Mg2CdZn2Te5 (space group No. 5), temperature: 300 by ML-r²SCAN -> isotopically pure average lattice thermal conductivity at 300 K (r2SCAN, BTE) 6.3 W/(m K)
K2Ni2Si2O7 (space group No. 162), T = 300 K by ML-r²SCAN -> monoisotopic lattice thermal conductivity 6.9 W/(m K)
Sr2ZnO3 (space group No. 62), temperature: 300 by ML-r²SCAN -> isotopically pure average lattice thermal conductivity at 300 K (r2SCAN, BTE) 4.0 W/(m K)
Rb4OCl2 (space group No. 122), T = 300 K by ML-r2SCAN+rVV10 -> monoisotopic lattice thermal conductivity 0.59 W/(m K)
CaB2TeO6 (space group P32) by ML-r2SCAN+rVV10 -> isotopically pure average lattice thermal conductivity at 300 K (r2SCAN, BTE) 2.58 W/(m K)
Ba3Cd6Sb2As4 (space group No. 60), T = 300 K by ML-r²SCAN -> monoisotopic lattice thermal conductivity 1.03 W/(m K)
LiScS2 (space group No. 166) by ML-r²SCAN -> isotopically pure average lattice thermal conductivity at 300 K (r2SCAN, BTE) 4.7 W/(m K)
Ce3SiO8 (space group No. 215) by ML-r²SCAN -> isotopically pure average lattice thermal conductivity at 300 K (r2SCAN, BTE) 4.7 W/(m K)
Cs2KGaAs2 (space group No. 72) by ML-r2SCAN+rVV10 -> isotopically pure average lattice thermal conductivity at 300 K (r2SCAN, BTE) 0.91 W/(m K)
Sr5As2S2 (space group No. 63), T = 300 K by ML-r²SCAN -> monoisotopic lattice thermal conductivity 1.48 W/(m K)
Sr3Sc2CdGeP6 (space group No. 5), T = 300 K by ML-r²SCAN -> monoisotopic lattice thermal conductivity 1.89 W/(m K)
Mg7Cd(TeO4)(SO4)7 (space group No. 1) by ML-r²SCAN -> isotopically pure average lattice thermal conductivity at 300 K (r2SCAN, BTE) 1.51 W/(m K)
CoSc6GaO12 (space group No. 148), temperature: 300 by ML-r²SCAN -> isotopically pure average lattice thermal conductivity at 300 K (r2SCAN, BTE) 15.7 W/(m K)
Ba3V2S8 (space group R-3m) by ML-r2SCAN+rVV10 -> isotopically pure average lattice thermal conductivity at 300 K (r2SCAN, BTE) 0.70 W/(m K)
CsBSe2 (space group No. 15), temperature: 300 by ML-r2SCAN+rVV10 -> isotopically pure average lattice thermal conductivity at 300 K (r2SCAN, BTE) 0.79 W/(m K)
Ba5As8 (space group C2/m) by ML-r2SCAN+rVV10 -> isotopically pure average lattice thermal conductivity at 300 K (r2SCAN, BTE) 0.99 W/(m K)